Ag24P7Se32Ta [Cm, no. 8], point defect As_Se, in the growth that favours it most / ML-r²SCAN with HSE06 band edges (remark: further charges may be stable) / formation energy with Fermi level in mid gap 0.99 eV
Be3Te4Zn [P-43m, no. 215], point defect Zn_Te, in the growth that favours it most / ML-r²SCAN with HSE06 band edges (remark: further charges may be stable) / formation energy with Fermi level in mid gap 3.48 eV
yttrium vanadate (YVO4) [I41/a, no. 88], point defect Ta_Y, in the growth that favours it most / ML-r²SCAN with HSE06 band edges (remark: further charges may be stable) / formation energy with Fermi level in mid gap -0.13 eV
O6RhSc3 [R-3, no. 148], point defect Mg_Sc / an ML model of the study of a defect (r²SCAN, against HSE06's band edges) (remark: further charges may be stable) / defect's formation energy in mid-gap, under the growth that favours it -0.29 eV
LaO4ScSr [Cmc21, no. 36], point defect V_Sr, in the growth that favours it most / ML-r²SCAN with HSE06 band edges (remark: further charges may be stable) / formation energy with Fermi level in mid gap 0.54 eV
dibismuth tritelluride (Bi2Te3) [C2/m, no. 12], point defect Bi_i, in the growth that favours it most / ML-r²SCAN+rVV10 with HSE06 band edges (remark: further charges may be stable) / formation energy with Fermi level in mid gap 0.80 eV
Cd3Mg2S4Te [P21, no. 4], point defect Mg_S, in the growth that favours it most / ML-r²SCAN with HSE06 band edges (remark: further charges may be stable) / formation energy with Fermi level in mid gap 2.48 eV
BaINSr [R-3m, no. 166], point defect Sr_i, in the growth that favours it most / ML-r²SCAN with HSE06 band edges (remark: further charges may be stable) / formation energy with Fermi level in mid gap 2.13 eV
C9H13NO4 [Cc], interstitial O / an ML model of the study of a defect (r²SCAN, against HSE06's band edges) (remark: further charges may be stable) / defect's formation energy in mid-gap, under the growth that favours it 1.96 eV
Rb2SSe2Ti [P-1, no. 2], point defect P_S, in the growth that favours it most / ML-r²SCAN+rVV10 with HSE06 band edges (remark: further charges may be stable) / formation energy with Fermi level in mid gap 1.28 eV
Ga6O14Sr5 [P21/c, no. 14], point defect Mg_Ga, in the growth that favours it most / ML-r²SCAN with HSE06 band edges (remark: further charges may be stable) / formation energy with Fermi level in mid gap 0.50 eV
N4SnSr4 [C2/c, no. 15], point defect Sb_Sn / an ML model of the study of a defect (r²SCAN, against HSE06's band edges) (remark: further charges may be stable) / defect's formation energy in mid-gap, under the growth that favours it -0.20 eV
LiAgGeS3 [C2221], Zn on S's site / an ML model of the study of a defect (r²SCAN+rVV10, against HSE06's band edges, with one trapped carrier's self-interaction removed) (remark: further charges may be stable) / defect's formation energy in mid-gap, under the growth that favours it 2.62 eV
ordered Hg0.25Cd0.75Se [P-43m, no. 215], point defect Se_i, in the growth that favours it most / ML-r²SCAN+rVV10 with HSE06 band edges (remark: further charges may be stable) / formation energy with Fermi level in mid gap 1.45 eV
Ag2CdSiTe4 [I-4, no. 82], point defect S_Si, in the growth that favours it most / ML-r²SCAN+rVV10 with HSE06 band edges (remark: further charges may be stable) / formation energy with Fermi level in mid gap 2.25 eV
yttrium(III) oxide (Y2O3) [Pnma, no. 62], point defect W_Y, in the growth that favours it most / ML-r²SCAN with HSE06 band edges (remark: further charges may be stable) / formation energy with Fermi level in mid gap -0.02 eV
strontium hafnium sulfide (SrHfS3) [Pnma, no. 62], point defect La_Sr, in the growth that favours it most / ML-r²SCAN with HSE06 band edges (remark: further charges may be stable) / formation energy with Fermi level in mid gap -1.04 eV
As4CdGa4Se [R3m, no. 160], point defect C_Se, in the growth that favours it most / ML-r²SCAN+rVV10 with HSE06 band edges (remark: further charges may be stable) / formation energy with Fermi level in mid gap 2.78 eV
molybdenum(IV) selenide (MoSe2) [R3m, no. 160], point defect O_Se, in the growth that favours it most / ML-r²SCAN+rVV10 with HSE06 band edges (remark: further charges may be stable) / formation energy with Fermi level in mid gap 0.56 eV
BaMgO6SmTa [Pc, no. 7], point defect Al_Mg, in the growth that favours it most / ML-r²SCAN with HSE06 band edges (remark: further charges may be stable) / formation energy with Fermi level in mid gap -0.78 eV
Ag2MgSiS4 [I-4], interstitial H, in the growth that favours it most / ML-r²SCAN with HSE06 band edges (remark: further charges may be stable) / formation energy with Fermi level in mid gap 1.75 eV
AgPtSbS3 [P212121], Ag vacancy, in the growth that favours it most / ML-r²SCAN+rVV10 with HSE06 band edges (remark: further charges may be stable) / formation energy with Fermi level in mid gap 0.30 eV
Ag3Al2GaS10Se5Zn9 [P-1, no. 2], point defect V_Ga, in the growth that favours it most / ML-r²SCAN with HSE06 band edges (remark: further charges may be stable) / formation energy with Fermi level in mid gap 1.88 eV
calcium indium oxide (CaIn2O4) [Fd-3m, no. 227], point defect V_O, in the growth that favours it most / ML-r²SCAN with HSE06 band edges (remark: further charges may be stable) / formation energy with Fermi level in mid gap 0.37 eV
Sr2In2O5 [Ima2], Li on Sr's site, in the growth that favours it most / ML-r²SCAN with HSE06 band edges (remark: further charges may be stable) / formation energy with Fermi level in mid gap 1.22 eV
Gd3LuO6 [R-3, no. 148], point defect V_Gd, in the growth that favours it most / ML-r²SCAN with HSE06 band edges (remark: further charges may be stable) / formation energy with Fermi level in mid gap 2.02 eV
strontium selenite (SrSeO3) [P21/m, no. 11], point defect F_O, in the growth that favours it most / ML-r²SCAN with HSE06 band edges (remark: further charges may be stable) / formation energy with Fermi level in mid gap 1.48 eV
copper niobium sulfide (Cu3NbS4) [P-43m, no. 215], point defect La_Nb, in the growth that favours it most / ML-r²SCAN with HSE06 band edges (remark: further charges may be stable) / formation energy with Fermi level in mid gap 3.02 eV
NdO8RbW2 [Pbcn, no. 60], point defect H_i, in the growth that favours it most / ML-r²SCAN with HSE06 band edges (remark: further charges may be stable) / formation energy with Fermi level in mid gap 0.33 eV
CuLaS2 [P21/c, no. 14], point defect Zr_La, in the growth that favours it most / ML-r²SCAN with HSE06 band edges (remark: further charges may be stable) / formation energy with Fermi level in mid gap 1.08 eV
MoWSe2O2 [P-3m1], Mo on W's site, in the growth that favours it most / ML-r²SCAN+rVV10 with HSE06 band edges (remark: further charges may be stable) / formation energy with Fermi level in mid gap -0.11 eV
ordered CdSe1.5S0.5 [Pm, no. 6], point defect N_S, in the growth that favours it most / ML-r²SCAN with HSE06 band edges (remark: further charges may be stable) / formation energy with Fermi level in mid gap 3.14 eV